Calculated results with some random noise added

Q: What does approximate HSE06 give for the 1NN complex of the Cu_i defect with the La-on-Hf substitution in monoclinic HfO2 (P21/c)?
A: The binding energy, neutral complex from neutral partners is 5 eV.